Source of all values: a machine-learned model estimating the named method's output, not calculations or measurements. Some random noise has been added.

The table lists the ML-HSE06 binding energy (neutral pair relative to its separate neutral parts, positive if bound) for the Cl interstitial and the Zn_i defect in adjacent positions in the rutile SnO2 lattice as 1.5 eV.
The table lists the ML-HSE06 defect binding energy (pair and separate parts all uncharged, positive means bound) for S substituting for C adjacent to Fe substituting for Si in 4H-SiC as 3.93 eV.
Our ML-r2SCAN estimate of the bulk-to-interface transfer energy (dopant energy at the best interface site minus that in the semiconductor) for Sb occupying one Si site at an interface site in the WGe2/Si(001) stack (remark: an idealized interface) is -1.2 eV.
The predicted segregation energy per dopant atom for the Sc interstitial at the interface of ZrGe2 on SiGe(110) (remark: an idealized interface), using ML-r2SCAN, is -2.2 eV.
For a complex of an interstitial Mn atom and O at a site normally held by Si at nearest-neighbour separation in Si (Fd-3m), we find the ML-HSE06 pair binding energy (energy of the isolated neutral defects minus that of the neutral pair) to be 1.67 eV.
If ML-r2SCAN is used for a single Te atom replacing Ge at the interface of Ge(110) with an overlayer of ScSi (CrB type) (remark: an idealized interface), the resulting bulk-to-interface transfer energy (dopant energy at the best interface site minus that in the semiconductor) is -2.2 eV.
With the ML-HSE06 functional, the pair binding energy (energy of the isolated neutral defects minus that of the neutral pair) for a pair of adjacent defects in SiGe, ordered as zinc blende (the real alloy is random) comprising a single Sc atom replacing Si and substitutional Hf on the Si site works out to 0.3 eV.
The ML-r2SCAN prediction for the impurity-modified work of separation of an overlayer of Ni(111) on rutile-type RuO2(100) with 9.0 atoms of Cl per square nanometre at the buried interface (remark: not checked against measurements) is about 0.01 J/m2.
The ML-r2SCAN number for the interfacial dopant segregation energy of an extra C atom between lattice sites located at the SiGe(001)/VSi2 boundary (remark: an idealized interface) is about -2.0 eV.
For reference, the ML-r2SCAN+rVV10 work of separation (relaxed, with the impurity staying on whichever surface gives the lower energy) for TiN(001) on PtSi(111) (MnP structure) with S impurities at 3.8e14 cm⁻² trapped beneath the film (remark: this method has passed no lab check, and failed one on pairs that react) is about 0.98 J/m2.
For the Al3Sc(111)/WSi2(001) (molybdenum disilicide structure) interface after the addition of F at 4.9 atoms per nm² (remark: this method has passed no lab check, and failed one on pairs that react), the ML-r2SCAN+rVV10 work of separation is 1.1 J/m2.
The ML-HSE06 binding energy (separated minus paired, all defects neutral) for a pair of adjacent defects in SiO2 (P3221) comprising one Fe atom in place of a host Si atom and the B interstitial is about 8.03 eV.
For the Al(111)/Li2O(111) (antifluorite structure) stack with P impurities at 1.1e15 cm⁻² between the layers (remark: not checked against measurements), ML-r2SCAN gives the separation energy per unit area (after relaxation, impurity kept on the side that minimizes the energy) as 0.1 J/m2.
Question: For Au on a host lattice site as a nearest neighbour of an interstitial Al atom in Si (Fd-3m), what is the neutral binding energy (referenced to the two isolated neutral defects, positive if pairing is favoured) in ML-HSE06? Answer: 2.3 eV.
The ML-HSE06 data give the interstitial trapping energy for silicon containing an extra Ti atom between lattice sites attached to a vacant site bordered by one Te in substitutional positions (remark: all defects neutral) as 2.54 eV.
The ML-HSE06 functional places the binding energy (neutral pair relative to its separate neutral parts, positive if bound) for an interstitial Zr atom next to Bi substituting for Si in Si at 0.33 eV.
Property: interstitial binding energy (relative to the existing neutral cluster and a distant neutral interstitial, positive if bound); system: the complex formed when an extra Mo atom between lattice sites joins the vacancy-dopant cluster AlV in Si; ML-HSE06 value: 2.6 eV.
